ML estimates for materials that may not exist:

| crystal | space group | case | theory | remark | result |
|---|---|---|---|---|---|
| La3MgCu14Pd3Au15 | Cm | - | ML-r²SCAN | - | transverse sound velocity 1.63 km/s |
| (100)-oriented LiSi2N3 surface | Cmc2_1, #36 | - | ML-r²SCAN | - | isotropic part of the surface stress tensor (positive for tension) -1.26 N/m |
| CsBrO4 | Pnma, #62 | - | ML-r2SCAN shifted to the HSE06 gap | - | index of refraction at 589 nm 1.62 |
| Sr2Bi3CuSn4 | P-4m2, #115 | - | ML-r²SCAN | - | imaginary part of the interband dielectric function at 0.5 eV 52 |
| Ca2Y4SeS7 | Cmcm, #63 | at 300 K | ML-r²SCAN | - | 50% quantile of the κL-weighted phonon frequency distribution 61.9 cm⁻¹ |
| Pt2CuZn6 | C2/m, #12 | - | ML-r²SCAN | - | bulk modulus B 147 GPa |
| Ba3Eu3HfH6Cl10 | P4mm, #99 | - | ML-r²SCAN | - | separation of the two highest valence bands in the VBM spin channel 0.002 eV |
| C6H16N4O6 | P2_1/c, #14 | - | ML-r2SCAN+rVV10 | - | conduction-band density-of-states effective mass 8.1 m_0 |
| CuMoSbO6 | P4_2nm, #102 | - | ML-r2SCAN+U | - | bulk modulus B 198 GPa |
| La2O2Se | I4/mmm, #139 | - | ML-r²SCAN | - | Poisson's ratio ν 0.309 |
| Bi2MgSe4 | Fd-3m, #227 | - | ML-HSE06 | - | estimated minimum direct band gap 2.01 eV |
| As2SeS2 | P2_1/c, #14 | Te-on-As substitution (Te(As)), in the growth that favours it most | ML-r2SCAN+rVV10 with HSE06 band edges | further charges may be stable | E_f(q = 0, EF = E_VBM) 1.10 eV |
| Ni(111)/CaWO4(112) | - | - | ML-r2SCAN+rVV10 | this method failed a lab check | contact angle 130 deg |
| YFS | I41md | - | ML-r²SCAN | - | atomic volume 18.7 Å³/atom |
| Y2Ni4MgPb3 | P-4m2, #115 | - | ML-r²SCAN | - | θ_Debye 188 K |
| Ta5Al2As | I4/mcm | - | ML-r²SCAN | - | average elastic wave velocity vm 3.36 km/s |